{"compound": "Ba2Ge3O8", "space_group": "P21/c", "system": "(100) surface", "method": "ML-r2SCAN+rVV10", "valence band maximum below the vacuum level [eV]": 6.07}
{"compound": "amorphous Si72Na12N10Ca6 oxide", "method": "ML-r2SCAN+rVV10", "remark": "a learned potential made the glass", "formation energy [eV per atom]": -2.84}